Approximate values from a learned model for materials that may not exist (not first-principles results).

ML-r2SCAN predicts that Sn$_2$InLiP$_4$ (space group I$\bar{4}$) (T = 300 K) has a heat-capacity-weighted anharmonic phonon linewidth as a percentage of frequency of 0.55.

ML-r2SCAN predicts that Sn$_2$Li (space group Pbcn) has an inverse volume compressibility of 39 GPa.